Machine-learning estimates, not calculations

{"compound": "P-3m1 Zr5Te6(10-10) on Pnma MoGe2(001)", "method": "ML-r2SCAN+rVV10", "work of separation W_sep [J m⁻²]": 2.16}
{"compound": "Ta2C (0001) [P-3m1] deposited on BeTe (111)B [F-43m]", "method": "ML-r2SCAN+rVV10", "remark": "this method failed a lab check: work of separation", "work of separation W_sep [J m⁻²]": 2.05}
{"compound": "IrGe (011) [Pnma] deposited on Ni2Ge (001) [Pnma]", "method": "ML-r2SCAN+rVV10", "work of separation W_sep [J m⁻²]": 3.11}
{"compound": "Bi (01-12) [R-3m] deposited on SrHg (110) [Pm-3m]", "method": "ML-r2SCAN+rVV10", "work of separation W_sep [J m⁻²]": 1.24}
{"compound": "film of CoAl (110) on Si-terminated Mo5Si3 (110)", "method": "ML-r2SCAN+rVV10", "remark": "this method has passed no lab check, and failed one on pairs that react", "work of separation W_sep [J m⁻²]": 3.59}
{"compound": "BP (110) [F-43m] deposited on ScBO3 (10-11) [R-3c]", "method": "ML-r2SCAN+rVV10", "work of separation W_sep [J m⁻²]": 0.42}
{"compound": "HfS2 (0001) [P-3m1] deposited on ZrSiO4 (110) [I4_1/amd]", "method": "ML-r2SCAN+rVV10", "work of separation W_sep [J m⁻²]": 0.21}
{"compound": "Fm-3m LaMg3(100) on Pnma Co2Si(001)", "method": "ML-r2SCAN+rVV10", "work of separation W_sep [J m⁻²]": 3.15}
{"compound": "Co2B (110) [I4/mcm] deposited on Cu (111) [Fm-3m]", "method": "ML-r2SCAN+rVV10", "work of separation W_sep [J m⁻²]": 3.92}
{"compound": "I-42d CuPN2(110) on R-3 YI3(0001)", "method": "ML-r2SCAN+rVV10", "work of separation W_sep [J m⁻²]": 0.32}
{"compound": "HfSiO4 (110) [I4_1/amd] deposited on LaNbO4 (010) [C2/c]", "method": "ML-r2SCAN+rVV10", "work of separation W_sep [J m⁻²]": 1.15}
{"compound": "Pd3Sn (111) [Pm-3m] deposited on Ni3Si (110) [Pm-3m]", "method": "ML-r2SCAN+rVV10", "work of separation W_sep [J m⁻²]": 3.66}
{"compound": "Ta4AlC3 (0001) [P6_3/mmc] deposited on InTe (100) [Fm-3m]", "method": "ML-r2SCAN+rVV10", "work of separation W_sep [J m⁻²]": 2.34}
{"compound": "P42/mnm IrO2(100) on P6422 TaSi2(10-10)", "method": "ML-r2SCAN+rVV10", "work of separation W_sep [J m⁻²]": 4.11}
{"compound": "Sc5Si3 (0001) [P6_3/mcm] deposited on BaO2H2 (001) [P2_1/c]", "method": "ML-r2SCAN+rVV10", "remark": "this method failed a lab check: work of separation", "work of separation W_sep [J m⁻²]": 1.7}
{"compound": "CoAl(110) on Ti-ended Ti2SC(0001) (211 MAX structure)", "method": "ML-r2SCAN+rVV10", "remark": "this method has passed no lab check, and failed one on pairs that react", "work of separation W_sep [J m⁻²]": 4.56}
{"compound": "I-4 Zr3Te(110) on Cmc21 Zn2PN3(100)", "method": "ML-r2SCAN+rVV10", "remark": "this method failed a lab check: work of separation", "work of separation W_sep [J m⁻²]": 3.02}
{"compound": "Im-3m Mo(110) on P-6m2 NbN(10-10)", "method": "ML-r2SCAN+rVV10", "work of separation W_sep [J m⁻²]": 3.81}
{"compound": "GaN (110) [F-43m] deposited on Cu2SiSe3 (010) [Cc]", "method": "ML-r2SCAN+rVV10", "work of separation W_sep [J m⁻²]": 1.17}
{"compound": "Fm-3m Li2Te(110) on R3m BaTiO3(11-20)", "method": "ML-r2SCAN+rVV10", "work of separation W_sep [J m⁻²]": 0.82}
{"compound": "Mo3Si (100) [Pm-3n] deposited on ZrO2 (001) [P4_2/nmc]", "method": "ML-r2SCAN+rVV10", "remark": "this method failed a lab check: work of separation", "work of separation W_sep [J m⁻²]": 1.87}
{"compound": "Y2C (0001) [R-3m] deposited on SrV2O6 (100) [Pnma]", "method": "ML-r2SCAN+rVV10", "remark": "this method failed a lab check: work of separation", "work of separation W_sep [J m⁻²]": 2.24}
{"compound": "Ti2O (0001) [P-3m1] deposited on HoTl (111) [Pm-3m]", "method": "ML-r2SCAN+rVV10", "work of separation W_sep [J m⁻²]": 3.09}
{"compound": "Ag3Sn (100) [Pmmn] deposited on Ba3Nb2O8 (0001) [R-3m]", "method": "ML-r2SCAN+rVV10", "remark": "this method failed a lab check: work of separation", "work of separation W_sep [J m⁻²]": 0.49}